{"formula": "β-AlGaO3/β-(In0.125Ga0.875)2O3, (010) orientation, at the in-plane lattice constant of β-AlGaO3", "xc": "an ML model of a dielectric-dependent hybrid + SOC", "remark": "this method failed a lab check", "electron barrier from β-AlGaO3 into β-In0.25Ga1.75O3 [eV]": -1.4}
{"formula": "Ba0.5Sr0.5Zr0.5Sn0.5O3/Ba0.5Pb0.5Zr0.5Hf0.5O3, (001) orientation, at the in-plane lattice constant of Sr0.5Pb0.5Sn0.5Ti0.5O3", "xc": "an ML model of a dielectric-dependent hybrid + SOC", "remark": "this method failed a lab check", "electron barrier from Ba0.5Sr0.5Zr0.5Sn0.5O3 into Ba0.5Pb0.5Zr0.5Hf0.5O3 [eV]": -1.5}
{"formula": "β-Al1.25In0.5Ga0.25O3/β-(Al0.625Ga0.375)2O3, (010) orientation, at the in-plane lattice constant of β-AlGaO3", "xc": "an ML model of a dielectric-dependent hybrid + SOC", "remark": "this method failed a lab check", "electron barrier from β-Al1.25In0.5Ga0.25O3 into β-Al1.25Ga0.75O3 [eV]": 1.1}
{"formula": "Sr0.5Ca0.5SnO3/LaSc0.5Y0.5O3, (001) orientation, at the in-plane lattice constant of SrSn0.5Ti0.5O3", "xc": "an ML model of a dielectric-dependent hybrid + SOC", "remark": "this method failed a lab check", "electron barrier from Sr0.5Ca0.5SnO3 into LaSc0.5Y0.5O3 [eV]": 2.7}
{"formula": "KTa0.5Nb0.5O3/LaAl0.5Y0.5O3, (001) orientation, at the in-plane lattice constant of Ba0.5Pb0.5TiO3", "xc": "an ML model of a dielectric-dependent hybrid + SOC", "remark": "this method failed a lab check", "electron barrier from KTa0.5Nb0.5O3 into LaAl0.5Y0.5O3 [eV]": 3.4}
{"formula": "BaTiO3/NaTa0.25Sb0.75O3, (001) orientation, at the in-plane lattice constant of SrSnO3", "xc": "an ML model of a dielectric-dependent hybrid + SOC", "remark": "this method failed a lab check", "electron barrier from BaTiO3 into NaTa0.25Sb0.75O3 [eV]": -0.3}
{"formula": "KTa0.5Nb0.5O3/K0.5Ag0.5Nb0.25Sb0.75O3 on LaScO3(001)", "xc": "an ML model of a dielectric-dependent hybrid + SOC", "remark": "this method failed a lab check", "electron barrier from KTa0.5Nb0.5O3 into K0.5Ag0.5Nb0.25Sb0.75O3 [eV]": -0.6}
{"formula": "SrHfO3/LaScO3, (001) orientation, at the in-plane lattice constant of SrTiO3", "xc": "an ML model of a dielectric-dependent hybrid + SOC", "remark": "this method failed a lab check", "electron barrier from SrHfO3 into LaScO3 [eV]": 0.4}